Surrogate-model predictions

compound  method  remark  work of separation [J/m²]
hexagonal Nb₃S₄ (10-10)/rhombohedral YOF (0001) interface  ML-predicted r²SCAN+rVV10  this method failed a lab check: work of separation  0.83
Pm-3m LaPd3(100) on P63/mmc Hf2S(0001)  ML-predicted r²SCAN+rVV10  -  4.68
orthorhombic Pb₂OClF (010)/tetragonal Cu₂ZnSiTe₄ (001) interface  ML-predicted r²SCAN+rVV10  -  0.44
Zn(0001) on Ti-ended Ti5Si3(0001) (Mn5Si3 structure)  ML-predicted r²SCAN+rVV10  this method has passed no lab check, and failed one on pairs that react  3.01
orthorhombic LaRh (001)/tetragonal Pb₂ZrTiO₆ (110) [perovskite (100)] interface  ML-predicted r²SCAN+rVV10  this method failed a lab check: work of separation  2.09
monoclinic ZrSe₃ (001)/cubic KBr (110) interface  ML-predicted r²SCAN+rVV10  -  0.24
N-terminated antiperovskite-structured Ti₃AlN (001)/Al (001) interface  ML-predicted r²SCAN+rVV10  this method has passed no lab check, and failed one on pairs that react  2.32
Pm-3m HfIr3(111) on R-3m AgScO2(0001)  ML-predicted r²SCAN+rVV10  this method failed a lab check: work of separation  2.1